Machine-learning estimates, not calculations

the Y2C3(110)/orthorhombic SrZrO3(001) interface was studied in ML-estimated r2SCAN+rVV10 (remark: this method failed a lab check: work of separation), where its work of separation per unit area equals 1.83 J/m². Within ML-estimated r2SCAN+rVV10, P4/mbm Nb3B2(100) on R-3m CuAlO2(01-12) (remark: this method failed a lab check: work of separation) is found to have a work of separation per unit area of 1.89 J/m². Within ML-estimated r2SCAN+rVV10, the V2AlC(0001)/NbSe3(001) interface is found to have a work of separation per unit area of 3.17 J/m². Within ML-estimated r2SCAN+rVV10, the Mg(0001)/NdTe(100) interface is found to have a work of separation per unit area of 0.82 J/m². the ScAl3N4(010) [wurtzite (11-20)]/AlGaN2(100) [wurtzite (11-20)] interface was studied in ML-estimated r2SCAN+rVV10, where its work of separation per unit area equals 4.84 J/m². the Rh(100)/LaOF(100) interface was studied in ML-estimated r2SCAN+rVV10 (remark: this method failed a lab check: work of separation), where its work of separation per unit area equals 1.15 J/m². R-3m CaCN2(01-12) on P-3m1 CaZn2As2(0001) was studied in ML-estimated r2SCAN+rVV10, where its work of separation per unit area equals 0.74 J/m². Within ML-estimated r2SCAN+rVV10, Al3Sc(111) on top of C54-structured TiSi2(001) (remark: this method has passed no lab check, and failed one on pairs that react) is found to have an interface separation energy of 2.87 J/m². the CuMnAs(100)/Be(0001) interface was studied in ML-estimated r2SCAN+rVV10, where its work of separation per unit area equals 2.34 J/m². the Nd2O3(01-11)/ε-GaSe(0001) interface was studied in ML-estimated r2SCAN+rVV10, where its work of separation per unit area equals 0.37 J/m². Within ML-estimated r2SCAN+rVV10, Ir(001) on top of TiSi(210) (remark: this method has passed no lab check, and failed one on pairs that react) is found to have an interface separation energy of 5.17 J/m². Within ML-estimated r2SCAN+rVV10, the Mg(0001)/cubic CdS(110) interface (remark: this method failed a lab check: work of separation) is found to have a work of separation per unit area of 0.97 J/m². Within ML-estimated r2SCAN+rVV10, Pm-3m LuMg(100) on F-43m ErAuSn(110) (remark: this method failed a lab check: work of separation) is found to have a work of separation per unit area of 2.49 J/m². P63/mmc Sr(0001) on Fm-3m BaF2(110) was studied in ML-estimated r2SCAN+rVV10 (remark: this method failed a lab check: work of separation), where its work of separation per unit area equals 0.4 J/m². the cubic GeTe(100)/ZnTe(110) interface was studied in ML-estimated r2SCAN+rVV10, where its work of separation per unit area equals 0.39 J/m². Within ML-estimated r2SCAN+rVV10, the Ti3AlC2(0001)/La2O2S(0001) interface (remark: this method failed a lab check: work of separation) is found to have a work of separation per unit area of 2.04 J/m². Within ML-estimated r2SCAN+rVV10, the SrPd5(10-10)/TiO2(101) [P4_2/mnm] interface (remark: this method failed a lab check: work of separation) is found to have a work of separation per unit area of 1.56 J/m². Within ML-estimated r2SCAN+rVV10, Sr(111) on MoSi2(110) (molybdenum disilicide structure) (remark: this method has passed no lab check, and failed one on pairs that react) is found to have an interface separation energy of 1.64 J/m². the CuAu(001)/PrOI(001) interface was studied in ML-estimated r2SCAN+rVV10 (remark: this method failed a lab check: work of separation), where its work of separation per unit area equals 0.54 J/m². the Ti3AlC2(0001)/Er(0001) interface was studied in ML-estimated r2SCAN+rVV10, where its work of separation per unit area equals 3.23 J/m². Within ML-estimated r2SCAN+rVV10, the SrSi6N8(100)/RuSi(100) interface is found to have a work of separation per unit area of 2.62 J/m². Within ML-estimated r2SCAN+rVV10, the SnO2(100)/Tl2PtCl6(100) interface is found to have a work of separation per unit area of 0.28 J/m². Within ML-estimated r2SCAN+rVV10, the Mo2C(010)/TiGa3(101) interface is found to have a work of separation per unit area of 4.11 J/m². the Rh(110)/Y5Ge3(10-10) interface was studied in ML-estimated r2SCAN+rVV10, where its work of separation per unit area equals 4.5 J/m².